Machine-learning estimates, not calculations

compound, symmetry, case, method, remark, result
bixbyite In2O3, -, B_In-Te_O complex, ML-predicted HSE06, shallow levels aren't counted, energy of the +6/+4 transition below the conduction band bottom 1.98 eV
fluorite CaF2, -, complex of one Nb atom in place of a host Ca atom and one H atom in an interstitial position at nearest-neighbour separation, surrogate HSE06, shallow levels aren't counted, +2/+1 transition level relative to the CBM (downward) 4.3 eV
wurtzite BeO, P63mc, nearest-neighbour pair of the Nb_Be substitutional defect and the Li_Be substitutional defect, surrogate HSE06, shallow levels aren't counted, transition level below conduction band (+1/0) 5.46 eV
α-quartz SiO2, -, "complex of an As_O substitution and an extra, interstitial Li atom", surrogate HSE06, shallow levels aren't counted, 0/-2 level below the conduction band minimum 0.46 eV